A fitted model's guesses for possibly hypothetical materials (not calculations)

We ran ML-HSE06 on NaDyO2 in Fd-3m, No. 227 and found that its electronic permittivity is 3.28.
We ran ML-r²SCAN on Ru3Sb on top of HfO2, with 2 interfacial O atoms per nm² (remark: a learned potential made the glass; this method failed a lab check) and found that its effective work function is 4.82 eV.
We ran ML-r²SCAN on LiBC4N4 in P-43m (at 300 K) and found that its isotopically pure lattice thermal conductivity is 3.3 W/(m K).
When bilayer Mn3Te4 is calculated with ML-r2SCAN+rVV10 (remark: this method failed a lab check), the work of separation is 0.505 J/m².
We ran ML-r2SCAN+rVV10 on a neutral Ag vacancy in AgTaO3 in Cmcm (Ag-rich) and found that its formation energy is 1.00 eV.
We ran ML-r2SCAN with HSE06 band edges on Se(P) in BaP10 in Cmc21, No. 36 (remark: further charges may be stable) and found that its transition level above valence band (0/-1) is 1.39 eV.
When 1L Bi2Te3 in contact with TiSe2 is calculated with ML-r2SCAN+rVV10 with HSE06 band edges (remark: this method failed a lab check), the electron barrier is 0.26 eV.
When the IrO2(101)/CaMg2N2(10-11) interface is calculated with ML-r2SCAN+rVV10 with HSE06 band edges (remark: this method failed a lab check), the electron barrier is 2.38 eV.
When Ti3ZnCd2Sb3AsP2 in P21, No. 4 is calculated with ML-HSE06, the estimated band gap is 0.08 eV.
We ran ML-r2SCAN+rVV10 on bilayer V2NS2 (remark: this method failed a lab check) and found that its work of separation is 0.373 J/m².
We ran ML-r2SCAN+rVV10 on PdCoO2(0001) grown on BP(111)A, lattice match 3 (remark: this method failed a lab check) and found that its work of separation is 4.39 J/m².
We ran ML-r²SCAN on K in the Pt matrix (T = 550 K) and found that its free energy of segregation to grain boundaries is -1.32 eV.